Estimated by a model fitted to DFT

α-Al2O3 (R-3c), Hf_Al substitution paired with interstitial nickel; surrogate HSE06; E_B (neutral): 1.04 eV
2H-WSe2 (P63/mmc), Ta_W-Ti_W pair; surrogate HSE06; binding energy (positive if they attract) (Ta_W(-1) + Ti_W(-2) → Ta_W–Ti_W(-3)): -1.03 eV
rock-salt MgO, Na on interstitial sites in charge state +1; ML-estimated HSE06; hopping barrier for long-range diffusion: 1.07 eV
MoS2 (P63/mmc), Ca_int with charge +2, bulk 2H; ML-estimated r2SCAN; migration barrier: 1.42 eV
bixbyite In2O3, Br on O's site next to Na on In's site; estimated HSE06; stabilization energy of the pair in Br_O(+1) + Na_In(0) → Br_O–Na_In(+1): 2.23 eV
zinc-blende GaSb, nearest-neighbor pair of K at a Ga site and Fe in place of one Ga atom; surrogate HSE06; binding energy evaluated at mid-gap: -0.11 eV
GeO2, Cr on interstitial sites carrying total charge +1, rutile; estimated HSE06; migration barrier: 0.52 eV
wurtzite AlN, nearest-neighbor pair of a Lu_Al substitution and Li replacing an Al atom; estimated HSE06 (remark: shallow levels aren't counted); thermodynamic charge transition level (-1/-2) from the valence band: 1.87 eV
silicon, complex formed by a vanadium interstitial and a Ni interstitial; surrogate HSE; binding energy (positive if they attract) (between neutral defects): 0.42 eV
wurtzite GaN, nearest-neighbor pair of a Mn interstitial and Si at a Ga site; ML-predicted HSE06 (remark: shallow levels aren't counted); E(+4/+3) − E_VBM: 0.06 eV
Rh (Fm-3m), H migration by the vacancy mechanism, fcc, on Rh's site, paired with a vacancy of Rh; surrogate r2SCAN; migration barrier: 0.87 eV
β-Ga2O3, Mo substituting for Ga paired with an O interstitial; estimated HSE06; binding energy for all-neutral constituents: 1.49 eV
monoclinic HfO2, Ta_Hf-K_i complex; surrogate HSE06 (remark: shallow levels aren't counted); transition level above valence band (+2/+1): 4.26 eV
3C-SiC (F-43m), complex of a Fe_C substitution and a chromium interstitial; ML-predicted HSE06; binding energy of the neutral pair: 1.17 eV
Si3N4 (P63/m), iodine hopping via vacancies, β-phase, on N's site, paired with a vacancy of N, charge +3; estimated HSE06; hopping barrier for long-range diffusion: 4.84 eV
hexagonal La2O3, Si on the La sublattice and a single Co interstitial on neighbouring sites; estimated HSE06 (remark: shallow levels aren't counted); ε(+1/0) − E_V: 4.42 eV
litharge-type SnO, F replacing an O atom paired with a C_i interstitial; ML-predicted HSE06; complex binding energy, F_O(+1) + C_i(+2) → F_O–C_i(+3): -0.29 eV
zinc-blende GaAs, interstitial C next to a Na atom at an interstitial site; surrogate HSE06; binding energy evaluated at the valence band's top: 0.15 eV
C (Fd-3m), Ni_i-O_i complex; ML-HSE06; fixed-charge binding energy for Ni_i(+1) + O_i(0) → Ni_i–O_i(+1): 1.35 eV
wurtzite ZnO (P63mc), complex of the H interstitial and one F atom in an interstitial position at nearest-neighbour separation; ML-estimated HSE06; binding energy with the Fermi level at mid-gap: 1.09 eV
SiGe, ordered as zinc blende (the real alloy is random), complex of As in place of one Ge atom and a K atom at an interstitial site; ML-HSE06; binding energy with the Fermi level at mid-gap: -0.31 eV
HfZrO4 (Pc), extra O atom between lattice sites and the Y_Hf substitutional defect on neighbouring sites, an ordered alloy; surrogate HSE06 (remark: shallow levels aren't counted); ε(+1/-1) above the valence band maximum: 1.16 eV
InGaZnO4 (P2/m), Ag_Ga-Ga_i complex, an ordered alloy; estimated HSE06; binding energy of the pair in charge state +2: 2.23 eV
zircon-type ZrSiO4, As_Si-Ti_Zr pair; ML-predicted HSE06; binding energy (positive if they attract) (As_Si(-1) + Ti_Zr(-1) → As_Si–Ti_Zr(-2)): 0.04 eV